Surrogate-model predictions

## fluorite-type PrH₂ (110) with a cubic LaRu₂ (100) overlayer
ML-predicted r2SCAN+rVV10 results
ideal work of separation (W_sep): 2.43 J/m²

## tetragonal BaSrTi₂O₆ (110) [perovskite (100)] with a cubic AlP (110) overlayer
ML-predicted r2SCAN+rVV10 results
ideal work of separation (W_sep): 1.2 J/m²